Rough figures, taken from calculations and perturbed at random

Within approximate HSE06 hybrid DFT, a Bi-vacancy complex (V_{Si}–Bi_{Si}) in c-silicon is found to have an association energy for neutral pair from neutral constituents (energy released on pairing) of 2.65 eV. The Hf–Ga complex (Hf_{Al}–Ga_{Al}) in sapphire (alumina) was studied in approximate HSE06 hybrid DFT, where its association energy for (Ga_{Al}–Hf_{Al})^+1 from Ga_{Al}^0 + Hf_{Al}^+1 (energy released on pairing) equals 0.55 eV. Within approximate HSE06 hybrid DFT, the vacancy–Si complex (V_{O}–Si_{Hf}) in monoclinic ordered Hf0.5Zr0.5O2 (Pc, #7) (compositionally ordered alloy) is found to have an association energy for (Si_{Hf}–V_{O})^0 from Si_{Hf}^0 + V_{O}^0 (energy released on pairing) of 0.83 eV. B on Si's site next to N on O's site in alpha-quartz SiO2 (P3221) was studied in approximate HSE06 hybrid DFT, where its association energy for (B_{Si}–N_{O})^+1 from B_{Si}^0 + N_{O}^+1 (energy released on pairing) equals 2.19 eV. The vacancy–N complex (V_{Si}–N_{C}) in 4H-silicon carbide (P63mc, #186) was studied in approximate HSE06 hybrid DFT (remark: N_C–v_Si can rearrange into a lower defect; v_Si(-4) may not be converged; v_Si can rearrange into a lower defect), where its association energy for (N_{C}–V_{Si})^-3 from N_{C}^+1 + V_{Si}^-4 (energy released on pairing) equals 4.04 eV. The Si–Si complex (Si_{Hf}–Si_{Hf}) in zircon-type hafnium silicate was studied in approximate HSE06 hybrid DFT (remark: the host may rearrange around Si_Hf(+2)), where its association energy for (Si_{Hf}–Si_{Hf})^+3 from Si_{Hf}^+1 + Si_{Hf}^+2 (energy released on pairing) equals 1.94 eV. Within approximate HSE06 hybrid DFT, the Zn–N complex (Zn_{Ga}–N_{O}) in β-gallium oxide is found to have an association energy for (N_{O}–Zn_{Ga})^0 from N_{O}^+1 + Zn_{Ga}^-1 (energy released on pairing) of 0.14 eV. The As–Al complex (As_{N}–Al_{Ga}) in hexagonal gallium nitride was studied in approximate HSE06 hybrid DFT, where its association energy for (Al_{Ga}–As_{N})^0 from Al_{Ga}^0 + As_{N}^0 (energy released on pairing) equals -0.3 eV. Within approximate HSE06 hybrid DFT, Ge on In's site next to W on In's site in bixbyite In2O3 (Ia-3) is found to have an association energy for neutral pair from neutral constituents (energy released on pairing) of -0.02 eV. Within approximate HSE06 hybrid DFT, the Mg–C complex (Mg_{Hf}–C_{O}) in monoclinic hafnium oxide is found to have an association energy for (C_{O}–Mg_{Hf})^-2 from C_{O}^0 + Mg_{Hf}^-2 (energy released on pairing) of 0.7 eV. The O–P complex (O_{i}–P_{Ge}) in zinc blende Si0.5Ge0.5 (F-43m, #216) (compositionally ordered alloy) was studied in approximate HSE06 hybrid DFT, where its association energy for (P_{Ge}–O_{i})^-1 from P_{Ge}^+1 + O_{i}^0 + 2 e⁻ (energy released on pairing) equals 0.95 eV. The Sc–La complex (Sc_{Zr}–La_{Zr}) in monoclinic zirconia was studied in approximate HSE06 hybrid DFT (remark: the host may rearrange around La_Zr–Sc_Zr(0)), where its association energy for neutral pair from neutral constituents (energy released on pairing) equals 1.13 eV.